Surrogate-model predictions

Formula & Symmetry & Case & Method & Result \\
\hline
baddeleyite-type hafnium oxide & - & defect pair of interstitial chromium and a substitutional tin impurity at the hafnium site & ML-predicted hybrid DFT (HSE06) & binding energy (positive if they attract) (Sn_Hf(0) + Cr_i(+3) → Sn_Hf–Cr_i(+3)) 0.22 eV \\
beta-Si3N4 & P63/m & Cd on Si's site next to P on Si's site & surrogate hybrid DFT (HSE06) & binding energy (positive if they attract) (Cd_Si(-2) + P_Si(-3) → Cd_Si–P_Si(-5)) -1.92 eV \\
diamond cubic silicon & - & defect pair of interstitial carbon and substitutional lithium & estimated hybrid DFT (HSE06) & binding energy (positive if they attract) (Li_Si(0) + C_i(0) → Li_Si–C_i(0)) 2.32 eV \\
zinc blende Si$_{0.5}$Ge$_{0.5}$ & F-43m & defect pair of interstitial vanadium and a silicon-site vacancy, long-range-ordered alloy & ML-estimated hybrid DFT (HSE06) & binding energy (positive if they attract) (v_Si(0) + vanadium_i(+1) → v_Si–vanadium_i(+1)) 1.96 eV \\
2H-aluminum nitride & - & defect pair of interstitial carbon and a substitutional magnesium impurity at the aluminum site & ML-predicted hybrid DFT (HSE06) & binding energy (positive if they attract) (between neutral defects) 2.77 eV \\
cubic BAs & F-43m & La on B's site next to Mo on B's site & estimated hybrid DFT (HSE06) & binding energy (positive if they attract) (La_B(0) + Mo_B(+2) → La_B–Mo_B(+2)) 0.16 eV \\
tetragonal SrTiO3 & I4/mcm & Ga on Ti's site next to Si on Sr's site & surrogate hybrid DFT (HSE06) & binding energy (positive if they attract) (Ga_Ti(-1) + Si_Sr(0) → Ga_Ti–Si_Sr(-1)) 0.07 eV \\
4H-silicon carbide & - & defect pair of a substitutional iron impurity at the carbon site and carbon on the silicon site & ML-hybrid DFT (HSE06) & binding energy (positive if they attract) (C_Si(0) + Fe_C(0) → C_Si–Fe_C(0)) 2.19 eV \\
α-gallium nitride & - & defect pair of interstitial vanadium and a substitutional silicon impurity at the gallium site & estimated hybrid DFT (HSE06) & binding energy (positive if they attract) (Si_Ga(+1) + vanadium_i(+2) → Si_Ga–vanadium_i(+3)) -0.9 eV \\
α-tin monoxide & - & defect pair of a substitutional tungsten impurity at the tin site and a substitutional scandium impurity at the tin site & ML-hybrid DFT (HSE06) & binding energy (positive if they attract) (Fermi level at the conduction band's bottom) 0.43 eV \\
zircon-type hafnium silicate & - & defect pair of interstitial potassium and a substitutional titanium impurity at the hafnium site & ML-estimated hybrid DFT (HSE06) & binding energy (positive if they attract) (Ti_Hf(-2) + K_i(+1) → Ti_Hf–K_i(-1)) 1.76 eV \\
ordered Hf$_{0.5}$Zr$_{0.5}$O$_2$ & Pc & defect pair of interstitial copper and a substitutional silicon impurity at the oxygen site, long-range-ordered alloy & surrogate hybrid DFT (HSE06) & binding energy (positive if they attract) (Si_O(+6) + Cu_i(+1) → Si_O–Cu_i(+7)) -0.04 eV \\